Estimated by a model fitted to DFT

Compound; Functional; Remark; Work of separation [J/m²]
I41/amd TbPO4(100) on I-42m Cu2CdSnTe4(101); surrogate r2SCAN+rVV10; -; 0.41
NbAs(001) (I41md) on Fe2O3(10-11) (R-3c); surrogate r2SCAN+rVV10; this method failed a lab check: work of separation; 3.57
Fm-3m PaAs(100) on Pm-3m TmTl(100); surrogate r2SCAN+rVV10; -; 2.15
Fm-3m CaO(100) on P-4m2 HgCdTe2(100) [zincblende (110)]; surrogate r2SCAN+rVV10; -; 0.36
Cmce BaB2Se6(001) on Fm-3m Mg2Si(110); surrogate r2SCAN+rVV10; -; 0.73
LaZn(100) (Pm-3m) on HfO2(111) (Fm-3m); surrogate r2SCAN+rVV10; this method failed a lab check: work of separation; 1.45
AgAlS2(101) (I-42d) on BaTiO3(11-20) (R3m); surrogate r2SCAN+rVV10; -; 1.09
I4/mmm VNi3(112) on Cmcm Ca3VN3(001); surrogate r2SCAN+rVV10; this method failed a lab check: work of separation; 2.93